# Approximate values from a learned model for materials that may not exist (not simulated directly)

Within ML-r2SCAN, Zr2NiPSi (space group C2/m) (remark: probably metallic, and in good metals electrons carry most of the heat) is found to have a κ_L,min of 1.3 W/mK.
GaY2O4 (space group Imma) was studied in ML-r2SCAN+U, where its κ_L,min equals 1.2 W/mK.
Within ML-r2SCAN, hexagonal CaCrPo₄ (space group P6₃/m) (remark: probably metallic, and in good metals electrons carry most of the heat) is found to have a κ_L,min of 0.27 W/mK.
Within ML-r2SCAN+U, AgTlZnF6 (space group C2/c) is found to have a κ_L,min of 0.55 W/mK.
orthorhombic Ti₆IrC₄ (space group Cmcm) was studied in ML-r2SCAN (remark: probably metallic, and in good metals electrons carry most of the heat), where its κ_L,min equals 1.8 W/mK.
Within ML-r2SCAN, orthorhombic Zr₅Al₅Ni₆C₃ (space group Pmn2₁) (remark: probably metallic, and in good metals electrons carry most of the heat) is found to have a κ_L,min of 1.4 W/mK.
orthorhombic Sr₂PtCuSn₄ (space group Amm2) was studied in ML-r2SCAN (remark: probably metallic, and in good metals electrons carry most of the heat), where its κ_L,min equals 0.48 W/mK.
YCo2IrN (space group P4/mmm) was studied in ML-r2SCAN (remark: probably metallic, and in good metals electrons carry most of the heat), where its κ_L,min equals 1.1 W/mK.
orthorhombic Ag₂CdSnSe₂S₂ (space group Fmm2) was studied in ML-r2SCAN, where its κ_L,min equals 0.42 W/mK.
monoclinic Al₆V₁₄Ni₂Sn₁₂Pt₃ (space group Pm) was studied in ML-r2SCAN (remark: probably metallic, and in good metals electrons carry most of the heat), where its κ_L,min equals 0.9 W/mK.
Within ML-r2SCAN+U, YGe2CO7 (space group I-4m2) is found to have a κ_L,min of 1.4 W/mK.
tetragonal LaSm₂InC (space group P4/mmm) was studied in ML-r2SCAN (remark: probably metallic, and in good metals electrons carry most of the heat), where its κ_L,min equals 0.60 W/mK.
Within ML-r2SCAN+rVV10, Sc4U3Te7 (space group P21/m) (remark: probably metallic, and in good metals electrons carry most of the heat) is found to have a κ_L,min of 0.46 W/mK.
monoclinic Y₅GeS₅ (space group C2/m) was studied in ML-r2SCAN+rVV10 (remark: probably metallic, and in good metals electrons carry most of the heat), where its κ_L,min equals 0.8 W/mK.
triclinic Y₆CaBr₁₀ (space group P1̄) was studied in ML-r2SCAN+rVV10, where its κ_L,min equals 0.39 W/mK.
Within ML-r2SCAN, hexagonal Zr₇ReB₁₆ (space group P6/mmm) (remark: probably metallic, and in good metals electrons carry most of the heat) is found to have a κ_L,min of 2.4 W/mK.
Hf2NiRh (space group P4mm) was studied in ML-r2SCAN (remark: probably metallic, and in good metals electrons carry most of the heat), where its κ_L,min equals 0.69 W/mK.
orthorhombic YMg₂Au (space group Cmcm) was studied in ML-r2SCAN (remark: probably metallic, and in good metals electrons carry most of the heat), where its κ_L,min equals 0.56 W/mK.
hexagonal Ni₂TiSi (space group P6₃/mmc) was studied in ML-r2SCAN (remark: probably metallic, and in good metals electrons carry most of the heat), where its κ_L,min equals 1.6 W/mK.
Within ML-r2SCAN, InCo3B2 (space group P6/mmm) (remark: probably metallic, and in good metals electrons carry most of the heat) is found to have a κ_L,min of 1.7 W/mK.
Within ML-r2SCAN, tetragonal NbIr₉Ga₂ (space group P4/mmm) (remark: probably metallic, and in good metals electrons carry most of the heat) is found to have a κ_L,min of 1.0 W/mK.
triclinic C₃₄H₂₆Co₂P₈O₁₀ (space group P1̄) was studied in ML-r2SCAN+rVV10, where its κ_L,min equals 0.82 W/mK.
Nb5Te8 (space group F-43m) was studied in ML-r2SCAN (remark: probably metallic, and in good metals electrons carry most of the heat), where its κ_L,min equals 0.48 W/mK.
Within ML-r2SCAN+rVV10, PdGeSe3 (space group Pnma) is found to have a κ_L,min of 0.39 W/mK.